Estimates, from a fitted model

Each compound, then its ML-estimated volume per atom [Å³]
B$_5$C$_6$F$_3$O$_6$, 12.11
LuSi$_2$Ru$_3$, 15.09
In$_{12}$Ni$_3$Si$_6$H$_{24}$O$_4$, 13.72
Ce$_{0.9}$Nd$_{0.1}$V$_2$IO$_9$, 14.61
GeHIO, 21.5
Cu$_3$Bi$_4$NdO$_{12}$, 13.17
TlMnRbAs$_2$O$_8$, 15.75
TaYbSr$_2$O$_6$, 13.82